Machine-learning estimates.

an ML model of a dielectric-dependent hybrid+SOC predicts that K0.5Ag0.5TaO3/PbTiO3 on LaInO3(001) (remark: this method failed a lab check) has a valence band offset Ev(K0.5Ag0.5TaO3) − Ev(PbTiO3) of -0.76 eV. an ML model of a dielectric-dependent hybrid+SOC gives the PbSn0.75Hf0.25O3/Ca0.5Sr0.5HfO3 heterojunction, strained to KNbO3 (001) (remark: this method failed a lab check) a valence band offset Ev(PbHf0.25Sn0.75O3) − Ev(Sr0.5Ca0.5HfO3) of 0.94 eV. an ML model of a dielectric-dependent hybrid+SOC predicts that the β-Al1.25In0.5Ga0.25O3/β-Al0.25In0.25Ga1.5O3 heterojunction, strained to β-AlIn0.5Ga0.5O3 (001) (remark: this method failed a lab check) has a valence band offset Ev(β-Al1.25In0.5Ga0.25O3) − Ev(β-Al0.25In0.25Ga1.5O3) of -0.19 eV. an ML model of a dielectric-dependent hybrid+SOC predicts that the BiScO3/LaYO3 heterojunction, strained to NdScO3 (001) (remark: this method failed a lab check) has a valence band offset Ev(BiScO3) − Ev(LaYO3) of 0.82 eV. an ML model of a dielectric-dependent hybrid+SOC predicts that β-Ga2O3/β-Al1.5Ga0.5O3 on β-Al1.25In0.25Ga0.5O3(010) (remark: this method failed a lab check) has a valence band offset Ev(β-Ga2O3) − Ev(β-Al1.5Ga0.5O3) of 0.14 eV. an ML model of a dielectric-dependent hybrid+SOC predicts that β-Al1.5Ga0.5O3/β-AlGaO3 on β-Al0.5In0.25Ga1.25O3(001) (remark: this method failed a lab check) has a valence band offset Ev(β-Al1.5Ga0.5O3) − Ev(β-AlGaO3) of -0.17 eV. an ML model of a dielectric-dependent hybrid+SOC gives the β-Ga1.25Al0.75O3/β-AlGaO3 heterojunction, strained to β-Al0.5Ga1.5O3 (−201) (remark: this method failed a lab check) a valence band offset Ev(β-Al0.75Ga1.25O3) − Ev(β-AlGaO3) of 0.08 eV. an ML model of a dielectric-dependent hybrid+SOC predicts that the β-Ga1.75In0.25O3/β-Al0.25In0.5Ga1.25O3 heterojunction, strained to β-In0.5Ga1.5O3 (001) (remark: this method failed a lab check) has a valence band offset Ev(β-In0.25Ga1.75O3) − Ev(β-Al0.25In0.5Ga1.25O3) of -0.10 eV. an ML model of a dielectric-dependent hybrid+SOC gives the β-Ga1.75In0.25O3/β-Ga0.5Al1.5O3 heterojunction, strained to β-Ga2O3 (001) (remark: this method failed a lab check) a valence band offset Ev(β-In0.25Ga1.75O3) − Ev(β-Al1.5Ga0.5O3) of 0.28 eV. an ML model of a dielectric-dependent hybrid+SOC gives the Ag0.5Na0.5NbO3/PbTiO3 heterojunction, strained to LSAT (001) (remark: this method failed a lab check) a valence band offset Ev(Na0.5Ag0.5NbO3) − Ev(PbTiO3) of -0.38 eV. an ML model of a dielectric-dependent hybrid+SOC gives the SrSn0.75Hf0.25O3/SrHfO3 heterojunction, strained to LaAl0.5Y0.5O3 (001) (remark: this method failed a lab check) a valence band offset Ev(SrHf0.25Sn0.75O3) − Ev(SrHfO3) of -0.17 eV. an ML model of a dielectric-dependent hybrid+SOC gives BiScO3/PbSnO3 on AgNbO3(001) (remark: this method failed a lab check) a valence band offset Ev(BiScO3) − Ev(PbSnO3) of 0.32 eV. an ML model of a dielectric-dependent hybrid+SOC gives the β-Ga1.5Al0.5O3/β-Al0.25In0.25Ga1.5O3 heterojunction, strained to β-Al0.5Ga1.5O3 (010) (remark: this method failed a lab check) a valence band offset Ev(β-Al0.5Ga1.5O3) − Ev(β-Al0.25In0.25Ga1.5O3) of 0.03 eV. an ML model of a dielectric-dependent hybrid+SOC gives the β-Al0.25In0.5Ga1.25O3/β-Al1.5In0.25Ga0.25O3 heterojunction, strained to β-Al0.25In0.25Ga1.5O3 (−201) (remark: this method failed a lab check) a valence band offset Ev(β-Al0.25In0.5Ga1.25O3) − Ev(β-Al1.5In0.25Ga0.25O3) of 0.55 eV. an ML model of a dielectric-dependent hybrid+SOC predicts that the β-Al0.25In0.25Ga1.5O3/β-Al1.25In0.5Ga0.25O3 heterojunction, strained to β-In0.25Ga1.75O3 (−201) (remark: this method failed a lab check) has a valence band offset Ev(β-Al0.25In0.25Ga1.5O3) − Ev(β-Al1.25In0.5Ga0.25O3) of 0.08 eV. an ML model of a dielectric-dependent hybrid+SOC gives the SrTi0.5Zr0.5O3/LiSbO3 heterojunction, strained to SrTiO3 (001) (remark: this method failed a lab check) a valence band offset Ev(SrZr0.5Ti0.5O3) − Ev(LiSbO3) of 0.48 eV.